# Predictions of a model fitted to DFT

Task: estimate the ML-r2SCAN with hybrid band edges result for an a-Hf0.7Ta0.3O2.15/4H-SiC stack (remark: a learned potential made the glass; this method failed a lab check).
Answer: ΔE_c (insulator relative to the semiconductor) 0.64 eV

Q: What does ML-r2SCAN with hybrid band edges give for amorphous AlLaO3 on monolayer MoS2 (remark: a learned potential made the glass; this method failed a lab check)?
A: The ΔE_c (insulator relative to the semiconductor) is 3.42 eV.

Task: estimate the ML-r2SCAN with hybrid band edges result for an a-AlTaO4/1L MoSe2 stack (remark: a learned potential made the glass; this method failed a lab check).
Answer: ΔE_c (insulator relative to the semiconductor) 1.14 eV

Q: What does ML-r2SCAN with hybrid band edges give for amorphous GeZnO2 on 4H-SiC (remark: a learned potential made the glass; this method failed a lab check)?
A: The ΔE_c (insulator relative to the semiconductor) is -1.04 eV.

Task: estimate the ML-r2SCAN with hybrid band edges result for amorphous Ge0.6Al0.4O1.1N0.47 on Si3Ge (remark: a learned potential made the glass; this method failed a lab check).
Answer: ΔE_c (insulator relative to the semiconductor) 0.73 eV

Task: estimate the ML-r2SCAN with hybrid band edges result for an a-Tm0.7P0.3O1.31N0.33/GaN stack (remark: a learned potential made the glass; this method failed a lab check; 4f levels left out).
Answer: ΔE_c (insulator relative to the semiconductor) 2.31 eV

Task: estimate the ML-r2SCAN with hybrid band edges result for an a-Si0.9Sr0.1O1.9/Ge stack (remark: a learned potential made the glass; this method failed a lab check).
Answer: ΔE_c (insulator relative to the semiconductor) 4.01 eV

Q: What does ML-r2SCAN with hybrid band edges give for an a-Al0.9Nb0.1O1.6/Ga2AsSb stack (remark: a learned potential made the glass; this method failed a lab check)?
A: The ΔE_c (insulator relative to the semiconductor) is 2.30 eV.

Q: What does ML-r2SCAN with hybrid band edges give for amorphous Al0.9Be0.1O1.24N0.14 on GaN (remark: a learned potential made the glass; this method failed a lab check)?
A: The ΔE_c (insulator relative to the semiconductor) is 2.41 eV.

Q: What does ML-r2SCAN with hybrid band edges, after melting in r2SCAN give for an a-Sr2Ta2O7/Si stack (remark: this method failed a lab check)?
A: The ΔE_c (insulator relative to the semiconductor) is 1.28 eV.

Task: estimate the ML-r2SCAN with hybrid band edges result for an a-La2O3/Ga2AsSb stack (remark: a learned potential made the glass; this method failed a lab check).
Answer: ΔE_c (insulator relative to the semiconductor) 2.45 eV

Q: What does ML-r2SCAN with hybrid band edges give for an a-Si0.6Al0.4O1.1N0.47/4H-SiC stack (remark: a learned potential made the glass; this method failed a lab check)?
A: The ΔE_c (insulator relative to the semiconductor) is 1.76 eV.